{"formula": "cadmium gallium selenide Cd3Ga2Se6", "sg": "R-3m, No. 166", "xc": "ML-DD-r²SCANH with spin-orbit coupling", "estimated band gap [eV]": 1.0}